# ML estimates for possibly hypothetical materials

ML-r²SCAN+rVV10 with HSE06 band edges run on Ir(001) on ZnO(11−20) (wurtzite structure) finished: electron barrier height = 0.37 eV
ML-r²SCAN with HSE06's shift run on amorphous niobium silicon oxynitride (Si/(Nb+Si) = 0.48, N/(N+O) = 0.24) (remark: a learned potential made the glass; this method failed a lab check) finished: estimated Tauc gap = 3.51 eV
ML-r²SCAN+rVV10 run on a-Ge₀.₄₂Te₀.₁₅S₀.₄₃ (remark: a learned potential made the glass) finished: E_form = -0.14 eV atom⁻¹
ML-DFT-r2SCAN run on Pd, dilute Al solute finished: enthalpy of solution from the pure element = -2.68 eV
ML-DFT-r2SCAN run on Li₈OBr₃Cl₃(011̄8) slab [R3̄m] finished: ionization energy = 5.94 eV
ML-DFT-r2SCAN run on Mg₃AgIO₇(100) slab [Cmcm] finished: ionization energy = 5.38 eV
ML-r²SCAN+rVV10 run on HgGa₂Se₂(112̄2) slab [P6̄m2], from the bulk band edges finished: ionization energy = 5.35 eV
ML-r²SCAN+rVV10 run on Fe2Sn2SbAs3Au8 [P-4m2] finished: ωp = 3.98 eV